Machine-learning estimates, not calculations

ML-HSE06 run on ZrO2 [P21/c], vanadium migration by the interstitial mechanism, monoclinic, charge +4 finished: migration barrier = 2.16 eV
estimated HSE06 run on wurtzite AlN [P63mc], As_Al substitution paired with gallium replacing an aluminum atom finished: neutral complex dissociation energy = 0.05 eV
ML-predicted r2SCAN run on SiC [P63mc], Mn substituting Si and migrating via a Si vacancy carrying total charge +1, 4H finished: energy barrier for diffusion (excluding formation) = 5.56 eV
surrogate HSE06 run on monoclinic HfO2, Ba atom occupying a Hf site paired with Br substituting for O (remark: shallow levels aren't counted) finished: +3/+1 thermodynamic level (from VBM) = 0.89 eV
surrogate HSE06 run on wurtzite GaN [P63mc], 1NN complex of the N interstitial with Be on the Ga sublattice finished: association energy for Be_Ga(0) + N_i(+2) → Be_Ga–N_i(+2) = 2.75 eV